Surrogate-model predictions

Within ML-HSE06, a complex of La at a Hf site and a W_Hf substitution in polar orthorhombic HfO2 is found to have a binding energy of the pair in charge state 0 of 0.4 eV.

Within ML-estimated HSE06, the S_Si-Co_i pair in 4H-SiC is found to have a binding energy (positive if they attract) (S_Si(+1) + Co_i(+1) → S_Si–Co_i(+2)) of 0.01 eV.

C on the Ga site next to a Na_i interstitial in β-Ga2O3 was studied in surrogate HSE06, where its association energy for C_Ga(+2) + Na_i(+1) → C_Ga–Na_i(+3) equals -0.05 eV.

Within estimated HSE06, one Li atom in an interstitial position with one Mg atom in place of a host Al atom as its nearest neighbour in wurtzite AlN (remark: shallow levels aren't counted) is found to have a transition level above valence band (+1/0) of 0.17 eV.

Within surrogate HSE06, Sc on Al's site next to W on Al's site in theta-Al2O3 (space group C2/m) is found to have an energy released by the reaction Sc_Al(0) + W_Al(+2) → Sc_Al–W_Al(+2) of 0.03 eV.

Cu on Ga's site next to P on N's site in wurtzite GaN was studied in estimated HSE06, where its binding energy for all-neutral constituents equals 1.33 eV.

Ge in place of one Si atom paired with substitutional N on the O sublattice in zircon (ZrSiO4) was studied in surrogate HSE06, where its stabilization energy of the pair in Ge_Si(0) + N_O(+2) → Ge_Si–N_O(+2) equals 0.48 eV.

Within surrogate HSE06 hybrid DFT, interstitial Li next to interstitial vanadium (V, which isn't a vacancy) in alpha-quartz SiO2 (space group P3221) is found to have a binding energy for (Li$_\text{i}$–vanadium$_\text{i}$) (q = +2) from Li$_\text{i}$ (q = +1) + vanadium$_\text{i}$ (q = +1) (positive = bound) of -0.93 eV.

One Fe atom in place of a host Sc atom in the first coordination shell of one Al atom in place of a host Sc atom in bixbyite Sc2O3 was studied in estimated HSE06 (remark: shallow levels aren't counted), where its -2/-3 ionization level above the VBM equals 5.63 eV.

The 1NN complex of an extra Mn atom between lattice sites with Fe at an interstitial site in bixbyite In2O3 (space group Ia-3) was studied in surrogate HSE06, where its binding energy (attraction positive) for Fe_i(+2) + Mn_i(+3) → Fe_i–Mn_i(+5) equals -1.46 eV.

A nearest-neighbor pair of a Ti_Zr substitution and Be replacing a Hf atom in HfZrO4 (space group Pc) (an ordered alloy) was studied in ML-predicted HSE06, where its pair binding energy (Be_Hf(+1) + Ti_Zr(0) → Be_Hf–Ti_Zr(+1)) equals 0.4 eV.

Within estimated HSE06, interstitial H directly beside B at a site normally held by Zr in monoclinic ZrO2 (space group P21/c) (remark: shallow levels aren't counted) is found to have a location of ε(+2/+1) above the valence band edge of 0.57 eV.